Estimates from a network trained on simulations for real and hypothetical materials:

[ML-DFT (r2SCAN)] FeNi12W3 (I4/mmm): widest phonon gap = 5 cm-1
[ML-r2SCAN+rVV10] Cs2KSb2Cl9 (P-3m1, trigonal): widest phonon gap = 31 cm-1
[ML-DFT (r2SCAN)] SrCrTeO6 (P312): widest phonon gap = 42 cm-1
[ML-r2SCAN+rVV10] Be3CrHg8P17 (C2): widest phonon gap = 68 cm-1
[ML-DFT (r2SCAN)] Mn3Tl2Fe9Ge6O28 (P1, triclinic): widest phonon gap = 64 cm-1
[ML-r2SCAN+rVV10] Rb2La2US6 (C2/m, monoclinic): widest phonon gap = 20 cm-1
[ML-DFT (r2SCAN)] boron arsenate (BAsO4) (I-4, tetragonal): widest phonon gap = 157 cm-1
[ML-r2SCAN+U] MnFeNiRuF11 (P1): widest phonon gap = 28 cm-1
[ML-r2SCAN+U] Lu2MgNiO6 (R-3, rhombohedral): widest phonon gap = 28 cm-1
[ML-r2SCAN+rVV10] Rb2Ba2Re3Sb4Se14 (C2, monoclinic): widest phonon gap = 23 cm-1
[ML-DFT (r2SCAN)] Ge3O4 (Pm-3n, cubic): widest phonon gap = 27 cm-1
[ML-DFT (r2SCAN)] SrGeTeO6 (P-6c2, hexagonal): widest phonon gap = 51 cm-1
[ML-DFT (r2SCAN)] Ba2Sc6V4Sn3 (P3m1, trigonal): widest phonon gap = 8 cm-1
[ML-r2SCAN+U] Ra2FeTaO6 (Fm-3m, cubic): widest phonon gap = 96 cm-1
[ML-DFT (r2SCAN)] MgSi3Au28 (C2): widest phonon gap = 67 cm-1
[ML-DFT (r2SCAN)] CaMgSe2 (R-3m, rhombohedral): widest phonon gap = 0 cm-1
[ML-DFT (r2SCAN)] YLu2Ge6Pd4C2 (R-3m): widest phonon gap = 334 cm-1
[ML-DFT (r2SCAN)] RbBi(SeO4)2 (C2): widest phonon gap = 252 cm-1
[ML-r2SCAN+rVV10] Ag2HgOI2 (Cmc2_1, orthorhombic): widest phonon gap = 216 cm-1
[ML-DFT (r2SCAN)] Mg3Ti2O7 (Cmc2_1, orthorhombic): widest phonon gap = 46 cm-1
[ML-DFT (r2SCAN)] BaBeP2O7 (P-1, triclinic): widest phonon gap = 93 cm-1
[ML-DFT (r2SCAN)] YAlSO6 (P-31c, trigonal): widest phonon gap = 48 cm-1
[ML-DFT (r2SCAN)] MoFe7 (Fm-3m, cubic): widest phonon gap = 0 cm-1
[ML-r2SCAN+U] barium cuprate (BaCuO2) (Cmcm, orthorhombic): widest phonon gap = 6 cm-1
[ML-r2SCAN+rVV10] Mg2Sc2Se3S2 (P-3m1, trigonal): widest phonon gap = 0 cm-1
[ML-r2SCAN+rVV10] Ca3Mn2Ga6Se18 (Amm2, orthorhombic): widest phonon gap = 19 cm-1
[ML-DFT (r2SCAN)] CaGa2 (Imma, orthorhombic): widest phonon gap = 1 cm-1
[ML-r2SCAN+rVV10] Ge6H12N2S2 (P21/c): widest phonon gap = 1412 cm-1
[ML-r2SCAN+U] ScFe3F12 (P-62c, hexagonal): widest phonon gap = 33 cm-1
[ML-r2SCAN+U] vanadyl arsenate (VO(AsO4)) (Cc, monoclinic): widest phonon gap = 175 cm-1
[ML-DFT (r2SCAN)] Y2Cr8Mo9As2Se27 (I-4): widest phonon gap = 11 cm-1
[ML-r2SCAN+rVV10] SnTe2 (P42/nmc): widest phonon gap = 27 cm-1